Compound	Symmetry	Case	Theory	Result
cubic SrAg4Bi	F-43m, No. 216	(111) face	ML-BEEF-vdW, on RPBE's structures	adsorption energy of N by BEEF-vdW 1.5 eV
monoclinic Na2OsO3	C2/m, No. 12	(10-1) face	ML-r2SCAN	adsorption energy of H by r2SCAN -0.6 eV